Machine-learning estimates, not calculations

At the ML-HSE06 level, substitutional Ga on the Si site in the first coordination shell of the In_Si substitutional defect in SiGe, ordered as zinc blende (the real alloy is random) shows a binding energy (positive if they attract) (Ga_Si(-1) + In_Si(-1) → Ga_Si–In_Si(-2)) of -0.32 eV.

According to ML-predicted HSE06, the Ta_Ga-Ta_Ga complex in beta-Ga2O3 [C2/m] (remark: shallow levels aren't counted) has a +3/+2 thermodynamic level below the CBM of 1.45 eV.

At the estimated HSE level, a vacancy of Ce next to interstitial vanadium (V, which isn't a vacancy) in ceria (CeO2) [Fm-3m] shows an association energy (V_{Ce}⁻³ + vanadiumᵢ⁺³ -> (V_{Ce}–vanadiumᵢ)⁰, positive = bound) of 4.51 eV.

According to ML-predicted HSE06, the Mn_Zr-N_i complex in monoclinic ZrO2 (remark: shallow levels aren't counted) has a ε(-1/-2) above the valence band maximum of 2.95 eV.

According to estimated HSE06, F substituting for O next to substitutional Fe on the Ti sublattice in anatase TiO2 [I41/amd] has a binding energy (positive if they attract) (F_O(+1) + Fe_Ti(-2) → F_O–Fe_Ti(-1)) of 0.35 eV.

At the surrogate HSE06 level, Re at a site normally held by B in the first coordination shell of the Be_B substitutional defect in h-BN [P63/mmc] shows a pair binding energy for a Fermi level at the conduction band's bottom of -0.51 eV.

At the ML-HSE06 level, I(i) with charge +1 in AlN [P63mc] (wurtzite) shows a rate-limiting migration barrier of 1.61 eV.

At the ML-estimated HSE06 level, a complex of hafnium replacing a gallium atom and antimony in place of one gallium atom in zinc-blende GaAs shows a binding energy for Hf_Ga(+1) + Sb_Ga(+2) + 2 e⁻ → Hf_Ga–Sb_Ga(+1) of -0.16 eV.

According to ML-estimated HSE06, B on the Si sublattice in the first coordination shell of a single Ag atom replacing Si in 4H-SiC [P63mc] (remark: shallow levels aren't counted) has a -1/-2 level below the conduction band minimum of 1.72 eV.

According to ML-predicted r2SCAN, vacancy-mediated Ba diffusion in GaP [F-43m] (zinc-blende, on Ga's site, paired with a vacancy of Ga, charge -4) has a migration enthalpy of 2.47 eV.

According to ML-estimated HSE06, Cl in place of one O atom paired with a Cu interstitial in alpha-Al2O3 [R-3c] has a binding energy when E_F lies at the valence band's top of -0.77 eV.

According to surrogate r2SCAN, As substituting Y and migrating via a Y vacancy with charge -1 in YOF (rhombohedral) has a migration barrier of 3.23 eV.

At the ML-HSE06 level, the Al_Cd substitutional defect and the Mn interstitial on neighbouring sites in zinc-blende CdTe (remark: shallow levels aren't counted) shows a thermodynamic +3/+2 level above the valence band of 0.05 eV.

According to ML-r2SCAN, migration of interstitial W in C [Fd-3m] (diamond-cubic, charge +2) has a migration enthalpy of 3.4 eV.

According to ML-HSE06, a Cr_i interstitial beside a Cl atom occupying a Ge site in diamond-cubic Ge [Fd-3m] has a binding energy of the pair in charge state +1 of 1.67 eV.

According to estimated HSE06, a complex of Sb in place of one Si atom and a Na_i interstitial in diamond cubic Si [Fd-3m] has a binding energy with the Fermi level at mid-gap of -0.39 eV.